# Surrogate-model predictions for known or invented materials

titanium tungsten nitride Ti2W2N3 (space group P-3m1, #164), neutral nitrogen vacancy defect, N-rich conditions by ML-r²SCAN -> ΔEf 1.6 eV
BaSrB12Se12 (space group Imm2, #44) by ML-HSE06 -> predicted energy gap 2.6 eV